| Crystal | Space group | Theory | Predicted band gap [eV] |
|---|---|---|---|
| Y<sub>2</sub>Bi<sub>2</sub>O | C2/m | ML-r2SCAN+rVV10 | 0.0 |
| Pt<sub>3</sub>Cu | P-4m2 | ML-optB86b-vdW | 0.0 |
| SrNiGeN | P4/nmm | ML-r2SCAN | 0.0 |
| CsGeAsSe<sub>3</sub> | P2<sub>1</sub>3 | ML-r2SCAN+rVV10 | 1.9 |
| Sc<sub>8</sub>BiAs<sub>3</sub>S<sub>3</sub>O | P6<sub>3</sub>/mmc | ML-PBEsol | 0.0 |
| Y<sub>3</sub>Cu<sub>9</sub>Zr<sub>2</sub> | Immm | ML-r2SCAN+rVV10 | 0.0 |
| SrPd2SnAs | P4/nmm | ML-r2SCAN | 0.0 |
| Ba<sub>3</sub>CaO<sub>12</sub> | Cmcm | ML-r2SCAN+rVV10 | 0.3 |
| C6Li10CoS6 | C2/c | ML-r2SCAN+U+rVV10 | 0.9 |
| Cs6Pu9Ge4S23 | C2/m | ML-r2SCAN+rVV10 | 0.0 |
| RbY<sub>2</sub>Ge<sub>4</sub>Se<sub>8</sub> | P-1 | ML-r2SCAN+rVV10 | 0.9 |
| YIrF6 | Fm-3m | ML-r2SCAN | 2.8 |
| K<sub>2</sub>AsB<sub>3</sub>O<sub>8</sub> | P1 | ML-r2SCAN | 4.9 |
| ZrMoP | Pnma | ML-r2SCAN | 0.0 |
| Cd<sub>2</sub>SbAs<sub>2</sub>Br | C2/c | ML-r2SCAN+rVV10 | 1.2 |
| BaCoRuO<sub>6</sub> | P312 | ML-r2SCAN+U | 0.3 |